Approximate values: calculated results with some random noise added.

Property: (−1/0) level relative to the valence band maximum; system: the B(Al)–O(N) pair in aluminum nitride; approximate r2SCAN value: 4.47 eV.
For the junction between Hg0.125Zn0.75Mg0.125S and MgSSe (Se content 75%) (substrate: GaAs(001)), the band offset CBM(second layer) − CBM(first layer) expected from approximate HSE06+SOC is about 0.67 eV.
For the barrier to migration along the (0 0 1) plane for nickel interstitial migration in zinc oxide (+2 charge state, unpaired electrons: 2), the approximate HSE06 value is about 1.20 eV.
The table lists the approximate HSE06+SOC electron injection barrier shift for Ga for Si in plane 4 (site 1, with 4 Si as neighbours) at a contact of amorphous Ti0.33Si0.67 on Si, sample 1 as 0.7 eV.
Question: For the Al(Hf)–Mg(Hf) pair in ferroelectric orthorhombic hafnia, what is the complex binding energy (n-type limit, E_F = E_c, positive = bound) in approximate HSE06? Answer: -0.48 eV.
For a system consisting of the C(O)–Y(Al) pair in α-aluminum oxide (R-3c, no. 167) (remark: C_O–Y_Al(+6) may not be converged; C_O–Y_Al(+4) may not be converged; the host may rearrange around C_O–Y_Al(+4); the host may rearrange around C_O–Y_Al(+6)), the approximate r2SCAN (+4/+6) level relative to the valence band maximum is -0.28 eV.
